Learned estimates of DFT results

Calculations on tetragonal strontium beryllium oxide (SrBeO2) (I-42d) with ML-r²SCAN (remark: without LO-TO splitting) yield a highest optical phonon frequency at Γ of 785 1/cm.
With ML-GW (G0W0 from r2SCAN), we obtain for rhombohedral Y2Te2S (R-3m) a predicted VBM–CBM gap of 1.91 eV.
With ML-r2SCAN+rVV10, we obtain for the BiNbSe4 bilayer (remark: this method failed a lab check) a work of adhesion (Wad) of 0.313 J m-2.
With ML-r2SCAN+rVV10, we obtain for NaNi3S3 (P63/m) a formation energy from the elements of -0.59 eV/atom.
Calculations on B3 CaSe with ML-r2SCAN+rVV10 (remark: without LO-TO splitting) yield a highest optical phonon frequency at Γ of 203 1/cm.
Calculations on V-terminated VB2(0001) covered by Pt(001) with ML-r2SCAN+rVV10 (remark: this method failed a lab check) yield a separation work of 6.11 J m-2.
With ML-r2SCAN with HSE06's shift, we obtain for amorphous Sb57Te33Se10 (at.%) (remark: a learned potential made the glass; this method failed a lab check) a predicted optical band gap Eg from the Tauc plot of 0.43 eV.
With ML-r2SCAN+rVV10 with HSE06 band edges, we obtain for the TaSe2/MoTe2 monolayer contact (remark: this method failed a lab check) an Ec − EF at the interface of 1.37 eV.
With ML-r²SCAN, we obtain for the (100) surface of Eu2MgIrO6 (P21/c) a valence band maximum below the vacuum level of 4.05 eV.
Calculations on the O self-interstitial (O_i) in triclinic lanthanum titanium oxide (La4Ti3O12) (P-1) (defect formation energy minimized over growth conditions) with ML-r2SCAN with HSE06 band edges (remark: further charges may be stable) yield an E_form (EF at midgap) of 1.03 eV.
With ML-r²SCAN, we obtain for a film of crystalline RhY on HfO2 (remark: a learned potential made the glass) an unrelaxed W_sep of 3.62 J m-2.
With ML-r²SCAN, we obtain for the (012) facet of monoclinic strontium niobium oxide (Sr7Nb5O18) (P2_1/c) a surface formation energy of 1.15 J m-2.
Calculations on Bi2Te2S(0001) on a cubic CdSe(110) substrate with ML-r2SCAN+rVV10 with HSE06 band edges yield an Ev(Bi2Te2S) - Ev(CdSe) of 0.51 eV.
With ML-r²SCAN, we obtain for rhombohedral HPO3(11-26) surface (R3c) a surface formation energy of 0.38 J m-2.
With ML-r2SCAN+rVV10 with HSE06 band edges, we obtain for RuS2(100) on a RuP2(101) substrate an Ev(RuS2) - Ev(RuP2) of -0.92 eV.
Calculations on triclinic ScAl2FeSn2IrPt (P1) with ML-PBEsol + SOC yield an electron-phonon resistivity at 300 K of 80 μΩ cm.
With ML-r²SCAN, we obtain for amorphous SiO2–SrO–K2O (74.7 mol% SiO2, 20 mol% SrO, 5.3 mol% K2O) (remark: a learned potential made the glass) an εs of 6.30.
With ML-r²SCAN, we obtain for tetragonal uranium palladium silicide (UPd2Si2) (I4/mmm) a predicted VBM–CBM gap of 0.00 eV.
With ML-r²SCAN, we obtain for the (0001) facet of rhombohedral silver iron oxide (AgFeO3) (R-3) a surface formation energy of 0.65 J m-2.
With ML-r²SCAN, we obtain for Zr5Ge3 deposited on InGaP2(001) an areal energy density of the interface of -0.32 J m-2.
Calculations on amorphous Fe65Ta13Co10C12 (at.%) with ML-r²SCAN (remark: a learned potential made the glass) yield a formation energy of 0.14 eV/atom.
With ML-r²SCAN, we obtain for Cu4O5 (Cc) a predicted VBM–CBM gap of 0.00 eV.
Calculations on tetragonal lanthanum palladium copper germanide (LaPdCuGe2) (I-4m2) with ML-r²SCAN yield a predicted VBM–CBM gap of 0.00 eV.
With ML-r2SCAN+rVV10 with HSE06 band edges, we obtain for a Mo(110) contact on Cu2CdSiSe4(010) (remark: this method failed a lab check) an Ec − EF at the interface of 0.60 eV.
Calculations on the (100) facet of tetragonal rubidium tin iodide (RbSnI3) (P4/mbm) with ML-r2SCAN+rVV10 yield a surface formation energy of 0.18 J m-2.
Calculations on a vacancy on the O sublattice (V_O) in monoclinic calcium cadmium oxide (Ca5CdO6) (C2/m) with ML-HSE (remark: further charges may be stable) yield an ε(+/0) − Ev of 2.97 eV.
Calculations on a Cl atom occupying an O lattice site (Cl_O) in trirutile-type Bi2MgO6 with ML-HSE (remark: further charges may be stable) yield an ε(+/0) − Ev of 1.12 eV.
With ML-r²SCAN, we obtain for the (111) facet of monoclinic radium sodium oxide (Ra2Na2O3) (C2/m) (from the bulk band edges) a valence band maximum below the vacuum level of 2.56 eV.
Calculations on Zn(0001) on SrO(110) (rock salt structure) with ML-r2SCAN+rVV10 (remark: this method failed a lab check) yield a separation work of 1.34 J m-2.
With ML-r2SCAN+rVV10, we obtain for HfSiO4(101) covered by Zn(0001) (remark: this method failed a lab check) a separation work of 0.88 J m-2.
With ML-HSE06 + SOC, we obtain for GaP/Ga0.375Al0.625N grown on GaN(10−10) (remark: this method failed a lab check) an Ec(Al0.625Ga0.375N) - Ec(GaP) of 0.51 eV.
Calculations on triclinic niobium zinc germanide (Nb48ZnGe15) (P1) with ML-r²SCAN yield a G of 69 GPa.